Estimates only: a machine-learned model predicted what each named method would give, and no value below is a calculation or measurement. Some random noise has been added.

If you need the relaxed adhesion energy (work per area to split the interface, minimized over which surface keeps the impurity) for In(101) bonded to TaN-ended Ta2N(11-21) (ε-Fe2N structure) with a sheet density of 9.8e14 O atoms per cm² in between (remark: not checked against measurements), ML-r2SCAN gives 0.5 J/m2.
As for TiN(001) on Al-ended 211 MAX-type V2AlC(0001) with 0.55 ML of N between them (remark: this method has passed no lab check, and failed one on pairs that react), the relaxed adhesion energy (work per area to split the interface, minimized over which surface keeps the impurity) with ML-r2SCAN+rVV10 comes out at 2.07 J/m².
For Cu(111) deposited over C impurities at 4.8e14 cm⁻² on Ni2Si(210) (Co2Si structure) (remark: not checked against measurements), the relaxed adhesion energy (work per area to split the interface, minimized over which surface keeps the impurity) expected from ML-r2SCAN is 2.7 J/m².
Entry for an interstitial Pt atom sitting between the Gd (hcp) film and the Si(001) surface (remark: an idealized interface): ML-r2SCAN segregation energy (minimum dopant energy over interface sites minus its energy within the semiconductor) = -4.5 eV.
Q: What is the ML-HSE06 pair binding energy for an interstitial S atom next to one Pt atom in place of a host Si atom in silicon (remark: all defects neutral)? A: 1.3 eV.
Here the interfacial work of separation (both surfaces relaxed, impurity retained by the one that binds it more strongly) for Au(111) on FeSi-type CoSi(110) with 6.2 S atoms per square nanometre between them (remark: not checked against measurements) is given by ML-r2SCAN as about 0.4 J/m2.
In ML-r2SCAN+rVV10, the work of separation associated with Pb(001) on caesium chloride-type RuSi(110) with 4.2e14 S atoms per square centimetre between them (remark: this method has passed no lab check, and failed one on pairs that react) is 0.8 J/m2.
Note on an extra W atom between lattice sites held at the Zn3V cluster in Ge (Fd-3m) (remark: all defects neutral): stepwise interstitial binding energy with ML-HSE06 is 2.4 eV.
For C on the Si sublattice at the plane of contact between amorphous Y0.8Ta0.2O1.7 and SiGe3(001) (remark: an idealized interface; a learned potential made the glass), the ML-r2SCAN dopant segregation energy (best interface site relative to the semiconductor interior, negative if the interface is preferred) is -0.9 eV.
